{"formula": "a-Sr2Ta2O7 on InP", "xc": "ML-r²SCAN with hybrid band edges", "remark": "a learned potential made the glass; this method failed a lab check", "conduction band offset of Sr2Ta2O7 with respect to InP [eV]": 2.52}
{"formula": "a-Zr0.9Si0.1O1.22N0.52 on GaN", "xc": "ML-r²SCAN with hybrid band edges", "remark": "a learned potential made the glass; this method failed a lab check", "conduction band offset of Zr0.9Si0.1O1.22N0.52 with respect to GaN [eV]": 0.82}
{"formula": "a-NbTaO5 on Si", "xc": "ML-r²SCAN with hybrid band edges", "remark": "a learned potential made the glass; this method failed a lab check", "conduction band offset of NbTaO5 with respect to Si [eV]": 0.30}
{"formula": "a-Nb0.9Al0.1O2.4 on GaAs", "xc": "ML-r²SCAN with hybrid band edges", "remark": "a learned potential made the glass; this method failed a lab check", "conduction band offset of Nb0.9Al0.1O2.4 with respect to GaAs [eV]": 0.58}
{"formula": "a-Hf0.8Zr0.2O1.22N0.52 on SiGe", "xc": "ML-r²SCAN with hybrid band edges", "remark": "a learned potential made the glass; this method failed a lab check", "conduction band offset of Hf0.8Zr0.2O1.22N0.52 with respect to SiGe [eV]": 1.29}
{"formula": "a-Sm0.8Ta0.2O1.7 on GaN", "xc": "ML-r²SCAN with hybrid band edges", "remark": "a learned potential made the glass; this method failed a lab check; 4f levels left out", "conduction band offset of Sm0.8Ta0.2O1.7 with respect to GaN [eV]": 1.53}
{"formula": "amorphous Y0.7Si0.3O1.65 on 4H-SiC", "xc": "ML-r²SCAN with hybrid band edges", "remark": "a learned potential made the glass; this method failed a lab check", "conduction band offset of Y0.7Si0.3O1.65 with respect to 4H-SiC [eV]": 1.03}
{"formula": "a-Dy0.7In0.3O1.29N0.14 on GaN", "xc": "ML-r²SCAN with hybrid band edges", "remark": "a learned potential made the glass; this method failed a lab check; 4f levels left out", "conduction band offset of Dy0.7In0.3O1.29N0.14 with respect to GaN [eV]": 0.07}
{"formula": "a-Sc0.9Al0.1O1.5 on SiGe3", "xc": "ML-r²SCAN with hybrid band edges", "remark": "a learned potential made the glass; this method failed a lab check", "conduction band offset of Sc0.9Al0.1O1.5 with respect to SiGe3 [eV]": 2.40}
{"formula": "a-Si0.6Hf0.4O1.71N0.19 on 4H-SiC", "xc": "ML-r²SCAN with hybrid band edges", "remark": "a learned potential made the glass; this method failed a lab check", "conduction band offset of Si0.6Hf0.4O1.71N0.19 with respect to 4H-SiC [eV]": 1.83}
{"formula": "a-Si0.7Nd0.3O1.13N0.48 on GaN", "xc": "ML-r²SCAN with hybrid band edges", "remark": "a learned potential made the glass; this method failed a lab check; 4f levels left out", "conduction band offset of Si0.7Nd0.3O1.13N0.48 with respect to GaN [eV]": 2.55}
{"formula": "a-Si0.6Zr0.4O2 on Ge", "xc": "ML-r²SCAN with hybrid band edges", "remark": "a learned potential made the glass; this method failed a lab check", "conduction band offset of Si0.6Zr0.4O2 with respect to Ge [eV]": 3.37}
{"formula": "a-Pr0.8Mg0.2O1.02N0.25 on 4H-SiC", "xc": "ML-r²SCAN with hybrid band edges", "remark": "a learned potential made the glass; this method failed a lab check; 4f levels left out", "conduction band offset of Pr0.8Mg0.2O1.02N0.25 with respect to 4H-SiC [eV]": -0.33}
{"formula": "a-Zr0.8Dy0.2O1.9 on 4H-SiC", "xc": "ML-r²SCAN with hybrid band edges", "remark": "a learned potential made the glass; this method failed a lab check; 4f levels left out", "conduction band offset of Zr0.8Dy0.2O1.9 with respect to 4H-SiC [eV]": 0.29}
{"formula": "a-Zr0.6Y0.4O1.8 on 1L WS2", "xc": "ML-r²SCAN with hybrid band edges", "remark": "a learned potential made the glass; this method failed a lab check", "conduction band offset of Zr0.6Y0.4O1.8 with respect to WS2 [eV]": 2.28}
{"formula": "a-Ca0.7Ti0.3O1.3 on 4H-SiC", "xc": "ML-r²SCAN with hybrid band edges", "remark": "a learned potential made the glass; this method failed a lab check", "conduction band offset of Ca0.7Ti0.3O1.3 with respect to 4H-SiC [eV]": -0.13}
{"formula": "a-Al0.8Ge0.2O1.6 on GaN", "xc": "ML-r²SCAN with hybrid band edges", "remark": "a learned potential made the glass; this method failed a lab check", "conduction band offset of Al0.8Ge0.2O1.6 with respect to GaN [eV]": 2.17}
{"formula": "a-Zn2Y2O5 on GaN", "xc": "ML-r²SCAN with hybrid band edges", "remark": "a learned potential made the glass; this method failed a lab check", "conduction band offset of Zn2Y2O5 with respect to GaN [eV]": 0.37}
{"formula": "a-Ti0.6Al0.4O1.8 on GaN", "xc": "ML-r²SCAN with hybrid band edges", "remark": "a learned potential made the glass; this method failed a lab check", "conduction band offset of Ti0.6Al0.4O1.8 with respect to GaN [eV]": 1.09}
{"formula": "amorphous Sn0.8Al0.2O1.38N0.35 on AlGaAs2", "xc": "ML-r²SCAN with hybrid band edges", "remark": "a learned potential made the glass; this method failed a lab check", "conduction band offset of Sn0.8Al0.2O1.38N0.35 with respect to AlGaAs2 [eV]": -1.07}
{"formula": "a-Y0.8Si0.2O1.6 on Ge", "xc": "ML-r²SCAN with hybrid band edges", "remark": "a learned potential made the glass; this method failed a lab check", "conduction band offset of Y0.8Si0.2O1.6 with respect to Ge [eV]": 2.91}
{"formula": "a-BLuO3 on GaN", "xc": "ML-r²SCAN with hybrid band edges", "remark": "a learned potential made the glass; this method failed a lab check", "conduction band offset of BLuO3 with respect to GaN [eV]": 2.80}
{"formula": "a-Hf0.9Si0.1O2 on 4H-SiC", "xc": "ML-r²SCAN with hybrid band edges", "remark": "a learned potential made the glass; this method failed a lab check", "conduction band offset of Hf0.9Si0.1O2 with respect to 4H-SiC [eV]": 1.08}
{"formula": "a-Zn0.7Ga0.3O1.15 on GaN", "xc": "ML-r²SCAN with hybrid band edges", "remark": "a learned potential made the glass; this method failed a lab check", "conduction band offset of Zn0.7Ga0.3O1.15 with respect to GaN [eV]": -0.27}
{"formula": "a-Si0.7Sn0.3O2 on Ge", "xc": "ML-r²SCAN with hybrid band edges", "remark": "a learned potential made the glass; this method failed a lab check", "conduction band offset of Si0.7Sn0.3O2 with respect to Ge [eV]": 1.93}
{"formula": "a-Al0.7Th0.3O1.2N0.3 on 1L MoS2", "xc": "ML-r²SCAN with hybrid band edges", "remark": "a learned potential made the glass; this method failed a lab check", "conduction band offset of Al0.7Th0.3O1.2N0.3 with respect to MoS2 [eV]": 2.25}
{"formula": "a-Y0.7Ti0.3H1.65 on Si", "xc": "ML-r²SCAN with hybrid band edges", "remark": "a learned potential made the glass; this method failed a lab check", "conduction band offset of Y0.7Ti0.3H1.65 with respect to Si [eV]": 1.23}
{"formula": "amorphous Zn0.6Sn0.4O1.02N0.25 on 4H-SiC", "xc": "ML-r²SCAN with hybrid band edges", "remark": "a learned potential made the glass; this method failed a lab check", "conduction band offset of Zn0.6Sn0.4O1.02N0.25 with respect to 4H-SiC [eV]": -1.85}
{"formula": "a-Be2Ga2O5 on 1L WSe2", "xc": "ML-r²SCAN with hybrid band edges", "remark": "a learned potential made the glass; this method failed a lab check", "conduction band offset of Be2Ga2O5 with respect to WSe2 [eV]": 0.68}
{"formula": "a-Be2Ho2O5 on GaN", "xc": "ML-r²SCAN with hybrid band edges", "remark": "a learned potential made the glass; this method failed a lab check; 4f levels left out", "conduction band offset of Be2Ho2O5 with respect to GaN [eV]": 1.92}
{"formula": "amorphous La0.6Al0.4O1.09N0.27 on SiGe3", "xc": "ML-r²SCAN with hybrid band edges", "remark": "a learned potential made the glass; this method failed a lab check", "conduction band offset of La0.6Al0.4O1.09N0.27 with respect to SiGe3 [eV]": 2.04}
{"formula": "a-Ti0.7Mg0.3O1.7 on GaP", "xc": "ML-r²SCAN with hybrid band edges", "remark": "a learned potential made the glass; this method failed a lab check", "conduction band offset of Ti0.7Mg0.3O1.7 with respect to GaP [eV]": 0.35}